Within ML-r2SCAN+rVV10 with HSE06 band edges, the polar orthorhombic hafnia-structured HfO2 (100)–Co (0001) interface is found to have an E_c − E_F at the interface of 2.08 eV.